Surrogate-model predictions

ML-hybrid DFT (HSE06) run on cubic boron nitride, Mg_B-Cuᵢ associate finished: Eb (positive if bound) for Fermi energy at the conduction band edge = 0.32 eV
surrogate hybrid DFT (HSE06) run on hexagonal lanthana, Sc_La-Cuᵢ associate finished: Eb (positive if bound) for (Sc_La-Cuᵢ)••• from Sc_La• + Cuᵢ•• = 0.58 eV
ML-hybrid DFT (HSE06) run on silicon, complex of a carbon interstitial defect and a vanadium interstitial defect finished: Eb (positive if bound) for (Cᵢ-vanadiumᵢ)× from Cᵢ× + vanadiumᵢ× = 2.29 eV
ML-estimated hybrid DFT (HSE06) run on baddeleyite-type hafnia, F_O-P_Hf associate finished: Eb (positive if bound) for (F_O-P_Hf)•• from F_O• + P_Hf• = 0.23 eV
ML-hybrid DFT (HSE06) run on bromellite (beryllia), Ca_Be-Si_O associate (remark: shallow levels aren't counted) finished: transition level ε(+1/0) measured from the VBM = 3.7 eV
estimated hybrid DFT (HSE06) run on monoclinic zirconium dioxide, chlorine hopping between interstitial positions, 3+ charge state finished: migration barrier = 2.25 eV
ML-hybrid DFT (HSE06) run on zinc-blende Si₀.₅Ge₀.₅, complex of an oxygen interstitial defect and a vanadium interstitial defect, atomically ordered alloy finished: Eb (positive if bound) for (Oᵢ-vanadiumᵢ)• from Oᵢ× + vanadiumᵢ• = 0.64 eV
ML-hybrid DFT (HSE06) run on aluminum nitride, P_N-S_N associate (remark: shallow levels aren't counted) finished: transition level ε(+2/+1) measured from the VBM = 0.63 eV
surrogate hybrid DFT (HSE06) run on gallium(III) phosphide, Na_Ga-Cuᵢ associate (remark: shallow levels aren't counted) finished: transition level ε(0/−1) measured from the VBM = 0.27 eV
ML-predicted hybrid DFT (HSE06) run on cubic Sc2O3 (Ia-3), W on Sc's site next to a vacancy of Sc finished: Eb (positive if bound) for (W_Sc-v_Sc)′′ from W_Sc• + v_Sc′′′ = 1.06 eV
estimated hybrid DFT (HSE06) run on 2H-molybdenum disulphide, B_Mo-N_S associate finished: Eb (positive if bound) for (B_Mo-N_S)× from B_Mo× + N_S× = 0.38 eV
ML-hybrid DFT (HSE06) run on GeO2 (P42/mnm), H migration by the interstitial mechanism, rutile, charge -1 finished: migration barrier = 0.66 eV
estimated hybrid DFT (HSE06) run on 4H-silicon carbide (P6₃mc, #186), v_C-Crᵢ associate finished: Eb (positive if bound) for neutral pair from neutral constituents = 3.79 eV
surrogate hybrid DFT (HSE06) run on carbon (Fd3̄m, #227), Pt_C-Cᵢ associate finished: Eb (positive if bound) for (Pt_C-Cᵢ)•• from Pt_C• + Cᵢ• = 3.35 eV
surrogate hybrid DFT (HSE06) run on tetragonal rutile stannic oxide, C_O-Ta_Sn associate finished: Eb (positive if bound) for Fermi energy at the conduction band edge = 0.44 eV
estimated hybrid DFT (HSE06) run on germanium, Ga_Ge-Cᵢ associate finished: Eb (positive if bound) for (Ga_Ge-Cᵢ)× from Ga_Ge′ + Cᵢ• = 0.71 eV
surrogate hybrid DFT (HSE06) run on beta-silicon nitride, Al_Si-O_N associate finished: Eb (positive if bound) for (Al_Si-O_N)′′ from Al_Si′ + O_N′ = -0.38 eV
ML-hybrid DFT (HSE06) run on ordered Hf₀.₅Zr₀.₅O₂ (Pc, #7), Be_Hf-Zn_Hf associate, atomically ordered alloy finished: Eb (positive if bound) for (Be_Hf-Zn_Hf)′ from Be_Hf× + Zn_Hf′ = 1.35 eV
ML-predicted hybrid DFT (HSE06) run on gallium antimonide, Ni_Ga-Si_Sb associate (remark: shallow levels aren't counted) finished: transition level ε(−1/−2) measured from the VBM = 0.14 eV
estimated hybrid DFT (HSE06) run on gallium(III) nitride, F_N-v_N associate finished: Eb (positive if bound) for Fermi energy at the conduction band edge = 0.88 eV
ML-predicted hybrid DFT (HSE06) run on zinc telluride, vanadium hopping between interstitial positions, neutral charge state finished: migration barrier = 1.09 eV
ML-hybrid DFT (HSE06) run on zinc(II) oxide, Ta_Zn-v_O associate finished: Eb (positive if bound) for Fermi energy at the conduction band edge = 0.17 eV
ML-estimated DFT (r2SCAN) run on fluorite-type nickel disilicide, nickel-vacancy-assisted migration of nickel-site silver finished: migration barrier = 3.63 eV
surrogate DFT (r2SCAN) run on SiO2 (P3221), P migration by the vacancy mechanism, α-quartz, on O's site, paired with a vacancy of O, charge -1 finished: migration barrier = 4.72 eV